Rough figures, taken from calculations and perturbed at random.

What does approximate HSE give for the interface segregation energy with respect to a bulk-like site in GaAs of Sc in place of Al or Ga at the interface of AlAs on GaAs(001) (1.56×10¹⁴ per cm²)? about -0.15 eV.
For a system consisting of the phosphorus dopant replacing silicon at site 1 of atomic plane 4 (coordinated by 4 Si) at the interface between silicon and amorphous Ti0.33Si0.67, sample 1, the approximate r2SCAN (VASP, unrelaxed, k points: 4) bulk-to-site segregation energy is -0.4 eV.
Entry for Ga on Hf's site next to Ti on Hf's site in HfZrO4 (Pc, an ordered alloy): approximate r²SCAN (-2/-3) defect level above the top of the valence band = 5.00 eV.
Note that the approximate r²SCAN interface segregation energy with respect to a bulk-like site in In0.5Al0.5As for Zn substituting for Al, Ga or In at the In0.5Al0.5As/In0.5Ga0.5As(001) interface (areal density 1.44 × 10¹⁴ cm⁻²) is about -0.2 eV.
Entry for monoclinic Pt3Si(10-1) on a L21 Co2FeAl(110) substrate: approximate r2SCAN+rVV10 work of separation per unit area = about 4.01 J/m².
Note that the approximate r²SCAN change in the band offsets of Al0.25Ga0.75N relative to GaN for Al0.25Ga0.75N on (0001) GaN with Sb substitution for N at the interface (areal density 0.71 × 10¹⁴ cm⁻²) is about -0.1 eV.
Our approximate r²SCAN estimate of the metastable (-3/-4) defect level above the top of the valence band for Mg on Al's site next to a vacancy of Al in rhombohedral LaAlO3 (R-3c) is about 0.64 eV.
Our approximate HSE estimate of the pair binding energy (Fermi level at the host's own trapped hole's level, > 0 is attractive) for F on O's site next to interstitial O in HfO2 (Pca21) (remark: the host may rearrange around F_O–O_i(+2); the host may rearrange around O_i(+2)) is about -0.75 eV.
This section concerns the boron dopant replacing germanium at site 2 of atomic plane 3 (coordinated by 4 Ge) at the interface between germanium and amorphous Ti0.50Ge0.50, sample 1, whose n-SBH change in approximate r2SCAN (Ansatz, on VASP's structure) is 0.3 eV.
